Approximate values from a learned model for known or invented materials (not first-principles results):

According to ML-r2SCAN with HSE06 band edges, a vacant P site (Va_P) in CdSnP2 (I-42d) (growth conditions giving the lowest defect formation energy) (remark: further charges may be stable) has a ΔH_f (E_F = E_VBM + E_g/2) of 1.40 eV. According to ML-r2SCAN with HSE06 band edges, antisite S on the Er sublattice (S_Er) in ErPS (Pnma) (growth conditions giving the lowest defect formation energy) (remark: further charges may be stable) has a ΔH_f (E_F = E_VBM + E_g/2) of 2.89 eV. According to ML-r2SCAN with HSE06 band edges, antisite Zr on the Ga sublattice (Zr_Ga) in Ga4ZrO8 (C2/m) (growth conditions giving the lowest defect formation energy) (remark: further charges may be stable) has a ΔH_f (E_F = E_VBM + E_g/2) of -0.69 eV. At the ML-r2SCAN+rVV10 with HSE06 band edges level, As on Se's site in AgCdInSe3 (Cm) (in the growth that favours it most) (remark: further charges may be stable) shows a ΔH_f (E_F = E_VBM + E_g/2) of 0.98 eV. According to an ML model of the study of a defect (r2SCAN, against HSE06's band edges), a substitutional N impurity at the O site (N_O) in Ba2AlNbO6 (P63mc) (remark: further charges may be stable) has a defect formation energy at mid-gap under the most favorable growth conditions of 1.73 eV. According to ML-r2SCAN+rVV10 with HSE06 band edges, a vacant Ru site (Va_Ru) in Te6Ru3W3Se4S2 (I-4) (growth conditions giving the lowest defect formation energy) (remark: further charges may be stable) has a ΔH_f (E_F = E_VBM + E_g/2) of 2.16 eV. At the ML-r2SCAN with HSE06 band edges level, a substitutional Mg impurity at the La site (Mg_La) in NaLaGa4S8 (Fddd) (growth conditions giving the lowest defect formation energy) (remark: further charges may be stable) shows a ΔH_f (E_F = E_VBM + E_g/2) of 1.09 eV. At the ML model of the study of a defect (r2SCAN+rVV10, against HSE06's band edges) level, H in an interstitial position (H_i) in ZnBrCl (Cmc21) (remark: further charges may be stable) shows a defect formation energy at mid-gap under the most favorable growth conditions of 1.97 eV.